Predictions of a model fitted to DFT for possibly hypothetical materials.

Compound & Space group & Functional & sum of infrared (IR) band intensities [km/mol] \\
\hline
AgIn4AlTe8 & P-42m & ML-r2SCAN+rVV10 and r2SCAN & 2194 \\